Estimated by a model fitted to DFT

an AgCuS (001) [Cmcm]/AlAs (111)A [F-43m] stack was studied in ML-r2SCAN+rVV10, where its work of separation equals 2.07 J/m².
Pm-3m CuAu3(100) on R-3m RbTbSe2(10-11) was studied in ML-r2SCAN+rVV10 (remark: this method failed a lab check: work of separation), where its work of separation equals 0.85 J/m².
Li (110)/Al-terminated Nb<sub>2</sub>AlC (0001) was studied in ML-r2SCAN+rVV10 (remark: this method has passed no lab check, and failed one on pairs that react), where its work of separation equals 2.07 J/m².
Within ML-r2SCAN+rVV10, a CoSn<sub>2</sub> (110) [I4/mcm]/Nb<sub>6</sub>C<sub>5</sub> (11-1) [C2/m] stack is found to have a work of separation of 2.74 J/m².